Estimated by a model fitted to DFT

Crystal & Theory & Remark & Work of separation [J/m²] \\
\hline
Sr$_{2}$Ru$_{3}$O$_{10}$(100) on a rhombohedral MoS$_{2}$(0001) substrate & surrogate r2SCAN+rVV10 & this method failed a lab check: work of separation & 0.39 \\
Zn(0001) on MgTiO3(10−14) (ilmenite structure) & surrogate r2SCAN+rVV10 & this method failed a lab check: a work of adhesion's change between two substrates & 0.56 \\
Dy(10$\bar{1}$0) on a Be(0001) substrate & surrogate r2SCAN+rVV10 & - & 2.75 \\
CsN$_{3}$(110) on a CuBSe$_{2}$(103) substrate & surrogate r2SCAN+rVV10 & - & 0.22 \\